{"compound": "ML ZrSe2 in contact with Cu(111)", "method": "ML-r2SCAN+rVV10 with HSE06 band edges", "remark": "this method failed a lab check", "electron barrier [eV]": 0.22}
{"compound": "Fd-3m LiZn(110) on P4/nmm BaHCl(001)", "method": "ML-r2SCAN+rVV10", "remark": "this method failed a lab check", "work of separation [J/m²]": 0.41}
{"compound": "Zr0.87Sc0.13Ox glass", "method": "ML-r²SCAN", "remark": "a learned potential made the glass", "static dielectric constant": 23.8}
{"compound": "SnRbCsTeSe2", "space_group": "P-1, #2", "method": "ML-r2SCAN+rVV10", "formation energy [eV per atom]": -1.00}
{"compound": "amorphous Ba54Si46 oxynitride with 48% N", "method": "ML-r2SCAN with HSE06's shift", "remark": "a learned potential made the glass; this method failed a lab check", "predicted Tauc gap [eV]": 3.31}
{"compound": "WIr3/BAs(110)", "method": "ML-r²SCAN", "interface energy [J/m²]": 1.79}
{"compound": "(102)-oriented La2ErO4Br surface", "space_group": "P4/mmm, #123", "system": "from the bulk band edges", "method": "ML-r²SCAN", "remark": "4f levels left out", "ionization potential [eV]": 5.37}
{"compound": "AlNbO4", "space_group": "Pbcn", "method": "ML-r²SCAN", "mean lattice thermal conductivity with one isotope of each element at 300 K by the Boltzmann equation in r2SCAN [W/(m K)]": 7.4}